Surrogate-model predictions

Compound; Method; Remark; Work of separation [J/m²]
Pm-3m Ni3Ge(110) on I41/amd TbPO4(110); surrogate r²SCAN+rVV10; this method failed a lab check: work of separation; 1.4
W(110) on LiGaO2(010) (β-NaFeO2 structure); surrogate r²SCAN+rVV10; this method failed a lab check: a work of adhesion's change between two substrates; 2.2
PrScO₃(100) (Pnma)/GdTaO₄(001) (P2/c) interface; surrogate r²SCAN+rVV10; -; 1.9
LaFeO₃(100) (Pnma)/LaCrO₃(100) (Pnma) interface; surrogate r²SCAN+rVV10; -; 3
Au(100) (Fm3̄m)/CaPtO₃(110) (Cmcm) interface; surrogate r²SCAN+rVV10; this method failed a lab check: work of separation; 1.7
Au(111) (Fm3̄m)/ThIr₅(0001) (P6/mmm) interface; surrogate r²SCAN+rVV10; -; 3.2
Pnma PtGe(101) on P42/mnm Ti2N(111); surrogate r²SCAN+rVV10; -; 3.7
CoSn₂(100) (I4/mcm)/Ta₂O₅(100) (C2/c) interface; surrogate r²SCAN+rVV10; this method failed a lab check: work of separation; 0.5
Ag(111) (Fm3̄m)/TiW(110) (Fd3̄m) [bcc (110)] interface; surrogate r²SCAN+rVV10; -; 2.9
ZrH₂(101) (I4/mmm)/Fe₃Si(100) (Fm3̄m) interface; surrogate r²SCAN+rVV10; -; 3.1
Zr₅Si₃(0001) (P6₃/mcm)/Hf₅Ge₃(0001) (P6₃/mcm) interface; surrogate r²SCAN+rVV10; -; 4.5
Fm-3m Cs2PbCl6(110) on Fd-3m Lu2Sn2O7(110); surrogate r²SCAN+rVV10; -; 0.6
P63/mmc TaS2(0001) on P-43m Cu3TaTe4(110); surrogate r²SCAN+rVV10; this method failed a lab check: work of separation; 0.5
Ni₂B(101) (I4/mcm)/Co(0001) (P6₃/mmc) interface; surrogate r²SCAN+rVV10; -; 4.2
P42/mnm MoO2(001) on Pnma Sr2Si(100); surrogate r²SCAN+rVV10; this method failed a lab check: work of separation; 1.7
IrGe₄(0001) (P3₁21)/Nb₄AlC₃(0001) (P6₃/mmc) interface; surrogate r²SCAN+rVV10; -; 4
P4/mmm CuAu(101) on P63/m LaBr3(11-20); surrogate r²SCAN+rVV10; this method failed a lab check: work of separation; 0.4
HoMg(110) (Pm3̄m)/NdCd(111) (Pm3̄m) interface; surrogate r²SCAN+rVV10; -; 2
TbMg(110) (Pm3̄m)/CoSi₂(110) (Fm3̄m) interface; surrogate r²SCAN+rVV10; -; 3.2
Sb(0001)/PbF₂(110) interface; surrogate r²SCAN+rVV10; this method failed a lab check: a work of adhesion's change between two substrates; 0.2
Hf₂Si(101) (I4/mcm)/KLaO₂(101̄4) (R3̄m) interface; surrogate r²SCAN+rVV10; this method failed a lab check: work of separation; 1
CuAu₃(111) (Pm3̄m)/NbAs(001) (I4₁md) interface; surrogate r²SCAN+rVV10; -; 3.6
P42/mnm RuO2(110) on Fd-3m YNi2(100); surrogate r²SCAN+rVV10; -; 3.6
P63/mmc Co(0001) on P-3m1 La2O2Se(0001); surrogate r²SCAN+rVV10; this method failed a lab check: work of separation; 1.1